ML-r2SCAN+rVV10 predicts that SiN0.19 glass (2.395 g/cc) (remark: a learned potential made the glass) has a Young's modulus of 129 GPa.